Machine-learning estimates for possibly hypothetical materials (not simulated directly).

| Compound | Space group | Method | Result |
|---|---|---|---|
| lutetium samarium gallium oxide Lu2SmGaO6 | P2_1/c, #14 | ML-DFT-HSE06 | total (electronic + ionic) dielectric constant 23.0 |
| calcium iridium germanide CaIrGe | P4/nmm, #129 | ML-DFT-r2SCAN | predicted band gap Eg 0.00 eV |
| NdTeCl | P4/nmm | ML-DFT-HSE06 | ε_inf 7.66 |
| intermetallic Cu3Y | P4/nmm, #129 | ML-r2SCAN, quasi-harmonic to first order | mean linear thermal expansion coefficient at 300 K from r2SCAN 16.2 ppm/°C |